ML estimates for materials that may not exist (not calculations).

When the junction between NaTa₀.₂₅Sb₀.₇₅O₃ and potassium tantalate on a (001) NdGaO₃ substrate is calculated with an ML model of a dielectric-dependent hybrid with spin–orbit coupling (remark: this method failed a lab check), the conduction band offset (KTaO₃ relative to NaTa₀.₂₅Sb₀.₇₅O₃) is -0.21 eV.